Estimates for ideal, clean interfaces

Q: What does ML-predicted r2SCAN+rVV10 give for the CuSe<sub>2</sub>(010)/GaS(0001) interface (remark: this method failed a lab check: work of separation)?
A: The ideal work of separation is 0.22 J m-2.

Q: What does ML-predicted r2SCAN+rVV10 give for Im-3m Ta(110) on Fm-3m HgF2(110) (remark: this method failed a lab check: work of separation)?
A: The ideal work of separation is 4.68 J m-2.